Estimates, from a fitted model

Columns: ML-estimated formation enthalpy [eV/atom]; ML-estimated Debye temperature [K]; ML-estimated bulk modulus [gigapascals]
La4Tl3 | -0.48 150 46
PbCl3 | -0.99 150 21
Rb2NaCeCl6 (Fm-3m) | -2.44 190 21
HfMg2 | -0.01 280 64
Mn2Si | -0.33 550 150
TiRb2O3 (C2/c) | -2.65 280 45
Li16.42Si3.8Ge0.2 | -0.24 500 28
ZrAg2HgO4 | -1.52 220 100
LaNi13 | -0.12 400 160
FeAg2O2 | -0.79 250 120
InPd3 | -0.48 270 160
PF4 | -2.49 190 9
indium telluride chloride | -0.80 150 21
Er4Bi2As8O29 | -2.10 370 110
Ni2N6 | 0.50 490 78
Hf5Pd3 | -0.57 230 140
PrFO | -4.16 380 120
Pr2Si2Pd2O11 | -2.47 450 140
PAu (P4_2/ncm) | -0.06 180 61
HfBrF5 | -2.91 200 22
Eu3Cd5Sn4 | -0.49 190 43
Al2Gd3 | -0.43 240 55
BiIBr | -0.48 110 17
TbBi3S7 | -0.76 210 48
NaCrO3 | -1.97 350 42
Eu3Zr2Al3P2N12 | -1.45 530 160
Sr2CoMo2Se5S2 | -1.13 230 50
HfTeO5 | -2.26 460 150
OsRh | 0.00 440 330
K6MoPt4O9 | -1.42 240 52
NiWF6 | -2.46 280 26
FeRb2EuO4 | -2.28 280 65